# Output of a DFT surrogate for known or invented materials (not first-principles results)

ML-r2SCAN+rVV10 gives an isolated Ir impurity in P (space group No. 194) a solution energy relative to the elemental solute of 0.3 eV.

ML-DFT (r2SCAN) gives Ba3MnGe9Pd2 (space group No. 58) a ρ(300 K) of 89 micro-ohm cm.

ML-r2SCAN+U gives Ni7Mn4O12 (space group No. 14) (remark: without LO-TO splitting) a maximum zone-center phonon frequency (no LO-TO splitting) of 607 cm⁻¹.

ML-DFT (r2SCAN) gives the amorphous SiO2/HfO2 interface modified by an oxide layer of 50 at.% Mg and 50 at.% Pm on a cation basis (remark: a learned potential made the glass; this method failed a lab check; the HfO2 is largely crystalline) a ΔVth of -0.46 V.

an ML model of the study of adsorption in HSE06 (starting from r2SCAN's structures) predicts that the (0 0 1) surface of ThRhAsO (space group No. 129) has a hydrogen adsorption energy calculated with the HSE06 hybrid functional of -0.5 eV.

ML-hybrid DFT (HSE06) gives CsLu3FeTe2O12 (space group No. 2) a clamped-ion dielectric permittivity ε(∞) of 3.5.

ML-r2SCAN+rVV10 predicts that V(110) on SrVO3(110) (cubic perovskite structure) (remark: this method failed a lab check) has an interfacial cleavage energy of 3.3 J/m².

ML-hybrid DFT (HSE06) gives Ga0.52Si0.33Se0.15 glass (remark: a learned potential made the glass) an estimated Eg excluding tail states of 2.0 eV.